{"formula": "Cr3LiPd4Zn8", "sg": "No. 166", "xc": "ML-r2SCAN meta-GGA", "bulk modulus [GPa]": 119}